All results below come from a machine-learned surrogate that estimates what the named method would give; none is a calculation or measurement. Some random noise has been added.

ML-estimated r2SCAN+rVV10 | the Sr(111)-on-W2B(101) (CuAl2 structure) interface carrying 11.5 atoms/nm² of O (remark: this method has passed no lab check, and failed one on pairs that react) | work of adhesion (energy per area to part the interface into relaxed surfaces, leaving the impurity where the energy is lower) | 2.6 J/m2
The entry for an overlayer of Cd(0001) on RhSi(001) (FeSi structure) with 11.0 H atoms per square nanometre at the buried interface (remark: not checked against measurements) records the ML-estimated r2SCAN relaxed film-substrate work of separation as 0.5 J/m².
ML-estimated r2SCAN+rVV10 interfacial work of separation for the Sn(100)/V-ended 211 MAX-type V2AlC(0001) boundary decorated with Zr impurities at 7.8e14 cm⁻² (remark: this method has passed no lab check, and failed one on pairs that react): about 3.3 J/m2.
Applied to Ti2N(101) (anti-rutile structure) coated with Bi(0001), with 3.5 atoms/nm² of Cl at the boundary (remark: not checked against measurements), ML-estimated r2SCAN gives the work of separation as 0.21 J/m2.
Based on ML-estimated r2SCAN+rVV10, the relaxed interfacial work of separation for TiN(001) in contact with C-ended ζ-Fe2N-type W2C(110) across an interface containing O at a coverage of 0.33 ML (remark: this method has passed no lab check, and failed one on pairs that react) is estimated at 1.7 J/m².
With exchange and correlation described by ML-estimated r2SCAN, the relaxed adhesion energy (work per area to split the interface, minimized over which surface keeps the impurity) for the Cu3Au(111)/rutile-type IrO2(110) boundary decorated with 2.5e14 atoms/cm² of Ti (remark: not checked against measurements) is about 1.2 J/m².
The ML-estimated r2SCAN+rVV10 prediction for the film-substrate work of separation (including relaxation, with the impurity remaining on the surface where it is more stable) of the Pt(001)/WO3(010) (monoclinic tungsten trioxide structure) interface with P at a coverage of 0.38 ML (remark: this method failed a lab check: a work of adhesion's change between two substrates) is about 0.7 J/m2.
The ML-estimated r2SCAN result for the relaxed adhesion energy (work per area to split the interface, minimized over which surface keeps the impurity) of NiAl(110) on YF3(010) (β-YF3 structure) with C at an areal density of 7.2 nm^-2 trapped beneath the film (remark: not checked against measurements) is 0.7 J/m².
If ML-estimated r2SCAN is used for an overlayer of Zr(0001) on Ti-ended aluminium diboride-type TiB2(0001) with an amount of N equivalent to 1.08 ML at the buried interface (remark: not checked against measurements), the resulting relaxed film-substrate work of separation is about 4.06 J/m2.
With exchange and correlation described by ML-estimated r2SCAN, the work of adhesion (energy per area to part the interface into relaxed surfaces, leaving the impurity where the energy is lower) for the Mg(0001)/rhombohedral MoB2-type MoB2(10-14) stack with 1.2e15 O atoms per square centimetre between the layers (remark: not checked against measurements) is 0.7 J/m².
At the ML-estimated r2SCAN+rVV10 level, the impurity-modified work of separation for the Ag(111)/orthorhombic perovskite-type LaGaO3(010) junction incorporating H at 12.1 atoms per nm² (remark: this method failed a lab check: a work of adhesion's change between two substrates) is 0.6 J/m².
Result for the In(101)/scheelite-type BaWO4(001) junction incorporating S at an areal density of 11.1 nm^-2 (remark: this method failed a lab check: a work of adhesion's change between two substrates), ML-estimated r2SCAN+rVV10 level, work of separation (relaxed separated slabs minus the joined interface, per unit area, with the impurity on its preferred side): 0.6 J/m2.
